{"compound": "Mg2Au3Ge", "space_group": "R-3m", "system": "(01-12) surface", "method": "ML-r2SCAN", "surface energy [J/m2]": 0.8}
{"compound": "(010)-oriented Ge2Na4S6Ti surface", "space_group": "C2", "method": "ML-r2SCAN", "surface energy [J/m2]": 0.3}
{"compound": "(100)-oriented Ge2Mo3Sc surface", "space_group": "Pc", "method": "ML-r2SCAN", "surface energy [J/m2]": 1.8}
{"compound": "ZrSn3Zn", "space_group": "Cmcm", "system": "(131) surface", "method": "ML-r2SCAN", "surface energy [J/m2]": 0.8}